Estimates, from a fitted model

For each compound: ML-estimated thermal conductivity κ [W/(m K)]; ML-estimated formation enthalpy per atom [eV/atom]; ML-estimated volume per atom [Å³]
Na0.8Rb0.2SbTe2 | 0.54 -0.50 32.8
Ti0.4Zr0.6RhSb | 7.7 -1.0 19.71
Cs3RhCl6 | 0.56 -1.8 33.4
K0.96Cs0.04La2TaO6 | 1.84 -3.3 15.70
PdS0.02Se1.98 | 12.4 -0.28 21.2
KSi2Sb3 | 3.68 -0.16 30.8
Fe3P4 | 8.3 -0.46 12.54
Ca5Te3H12C2O24 | 1.14 -1.8 10.70
BiSb2O4 | 1.40 -1.4 16.92
KCaF3 | 4.44 -3.7 16.75
Ba(InTe2)2 | 0.75 -0.9 37.3
V3Si7H3O20 | 5.1 -2.7 10.80
P2SiRh (F-43m) | 13.8 -0.54 15.77
SrH4SeO6 | 1.07 -1.5 11.52
MnCo3Te4 | 5.9 -0.25 21.4
AlCO3 | 9.5 -2.4 9.03